Machine-learning estimates, not calculations

We ran ML-estimated r²SCAN+rVV10 on Ti(0001) on Sn-ended Zr2SnC(0001) (211 MAX structure) (remark: this method has passed no lab check, and failed one on pairs that react) and found that its work of separation is 3.7 J/m².
We ran ML-estimated r²SCAN+rVV10 on BaAg5(0001) deposited on PdGa(100) and found that its work of separation is 2 J/m².
When Fd-3m LaPt2(110) on P63/mmc MoS2(0001) is calculated with ML-estimated r²SCAN+rVV10 (remark: this method failed a lab check: work of separation), the work of separation is 1.1 J/m².
When Ni3S2(01-12) deposited on Ni3Se2(11-20) is calculated with ML-estimated r²SCAN+rVV10, the work of separation is 2.9 J/m².